Predictions of a model fitted to DFT for real and hypothetical materials (not first-principles results).

We ran ML-r²SCAN shifted to the HSE06 gap with spin–orbit coupling on monoclinic AcSc₂BiSe₄O₂ (No. 6) and found that its birefringence at 589 nm is 0.60.
When trigonal Cs₁₅K₃Rb₂Mo₁₀O₄₀ (No. 164) is calculated with ML-r²SCAN shifted to the HSE06 gap, the birefringence at 589 nm is 0.0095.